Predictions of a model fitted to DFT for known or invented materials.

Calculations on the (310) face of YCr2Se4 (yttrium chromium selenide) (I4_1/amd) with ML-r²SCAN yield a work function of 4.6 eV.
Calculations on the (101) surface of FeCu2Sn2 (I4/mmm) with ML-GGA-PBEsol yield a work function of 4.5 eV.